tetragonal HfNbZn2 (P4/mmm) by ML-r2SCAN meta-GGA => Debye velocity 2.62 km s⁻¹
triclinic As16Ba2MgZn7 (P-1) by ML-r2SCAN+rVV10 => Debye velocity 2.65 km s⁻¹
rhombohedral Ni2O6PY (R3) by ML-r2SCAN+U => Debye velocity 4.20 km s⁻¹
O7Ti4 (P-6m2) by ML-r2SCAN meta-GGA => Debye velocity 4.44 km s⁻¹